Be2Ga5O12Sb (I41md), (100) facet
functional: ML-r2SCAN
ionization energy: 7.26 eV

DyVO4 (Pbcn), (100) surface
functional: ML-r2SCAN
remark: 4f levels left out
ionization energy: 7.69 eV

ordered Hg0.25Zn0.75SiAs2 (P2221), (112) facet
functional: ML-r2SCAN+rVV10
ionization energy: 5.29 eV

BaCO3 (Pnma), (101) facet
functional: ML-r2SCAN+rVV10
ionization energy: 5.10 eV

CrF5Zn (C2/c), (110) facet
functional: ML-r2SCAN+U
ionization energy: 8.01 eV

F9InNb2O3Sn2 (R32), (0001) facet
functional: ML-r2SCAN+U
ionization energy: 6.13 eV

AgLu2NaO4 (P2/m), (12-2) facet
functional: ML-r2SCAN+rVV10
ionization energy: 4.71 eV

AsBeCsSe3 (P21/c), (100) facet
functional: ML-r2SCAN+rVV10
ionization energy: 4.36 eV

Ge2O7TmYb (P63/mcm), (0001) facet
functional: ML-r2SCAN+rVV10
remark: 4f levels left out
ionization energy: 6.45 eV

NS3Y3 (Pnma), (100) facet
functional: ML-r2SCAN+D4
ionization energy: 5.26 eV

BO6PdTa (Pna21), (111) facet
functional: ML-r2SCAN
ionization energy: 7.08 eV

Fe4Ga2Ge6O21 (P-1), (10-1) facet
functional: ML-r2SCAN
ionization energy: 7.16 eV

BeI4Sr (P21/c), (011) facet
functional: ML-r2SCAN+rVV10
ionization energy: 6.64 eV

Cs4Se4V (P42/nmc), (110) facet
functional: ML-r2SCAN+rVV10
ionization energy: 2.42 eV

AlO5Ti2 (Cmc21), (110) facet
functional: ML-r2SCAN
ionization energy: 3.82 eV

Sc2Si2O7 (P21/c), (010) surface
functional: ML-r2SCAN
ionization energy: 7.60 eV